Machine-learning estimates, not calculations

Formula & Symmetry & System & Functional & Remark & Result \\
\hline
4H-SiC & - & nearest-neighbor pair of a Si vacancy and a P_C substitution & estimated HSE06 & shallow levels aren't counted & depth of the +1/0 level below the CBM 2.69 eV \\
monoclinic HfO2 & - & nearest-neighbour configuration of a single Ag atom replacing Hf and an interstitial Li atom & ML-predicted HSE06 & shallow levels aren't counted & transition level below conduction band (+2/+1) 5.53 eV \\
Si2N2O & Cmc21 & Mo_Si-N_O complex & surrogate HSE06 & shallow levels aren't counted & transition level below conduction band (-1/-2) 0.75 eV \\
cubic BN & - & Fe atom occupying a B site paired with O substituting for N & estimated HSE06 & shallow levels aren't counted & 0/-2 transition level relative to the CBM (downward) 0.4 eV \\
β-Ga2O3 & C2/m & substitutional Y on the Ga sublattice paired with an O vacancy & ML-predicted HSE06 & shallow levels aren't counted & charge transition level (+2/0) below the conduction band minimum 1.31 eV \\
theta-Al2O3 & - & Mg_Al-Sr_Al pair & ML-HSE06 & shallow levels aren't counted & charge transition level (+1/0) below the conduction band minimum 5.95 eV \\
zinc-blende GaAs & - & complex of a C_i interstitial and a Li atom at an interstitial site & ML-estimated HSE06 & shallow levels aren't counted & energy of the +1/0 transition below the conduction band bottom 0.61 eV \\
hafnon, HfSiO4 & - & C_O substitution paired with Zn on the Si site & ML-predicted HSE06 & shallow levels aren't counted & transition level below conduction band (+4/+3) 5.44 eV \\
Hf0.5Zr0.5O2 in hafnia's polar orthorhombic form, with Hf and Zr in alternate (001) planes & - & Al on Zr's site next to Cu on Zr's site & surrogate HSE06 & shallow levels aren't counted & transition level below conduction band (-3/-4) 2.32 eV \\
cubic Y2O3 & - & Sr substituting for Y adjacent to one H atom in an interstitial position & ML-HSE06 & shallow levels aren't counted & CBM-referenced depth of ε(+1/0) 5.32 eV \\
bulk 2H-MoS2 & - & first-neighbour pair formed by La substituting for Mo and the Cl-on-S substitution & ML-predicted HSE06 & shallow levels aren't counted & distance of the 0/-1 level below the conduction band 0.07 eV \\
wurtzite AlN & - & Mo_Al-Zr_Al complex & ML-estimated HSE06 & shallow levels aren't counted & charge transition level (-1/-2) below the conduction band minimum 0.31 eV \\
rutile SnO2 & P42/mnm & La replacing a Sn atom next to a Sb_Sn substitution & ML-predicted HSE06 & shallow levels aren't counted & transition level below conduction band (+2/+1) 2.82 eV \\
monoclinic ZrO2 & - & defect pair of a vanadium interstitial and niobium replacing zirconium & estimated HSE06 & shallow levels aren't counted & (2+/3+) triple donor level below the conduction band 2.31 eV \\
wurtzite GaN & P63mc & S on N's site next to a vacancy of N & estimated HSE06 & shallow levels aren't counted & charge transition level (+2/+1) below the conduction band minimum 0.77 eV \\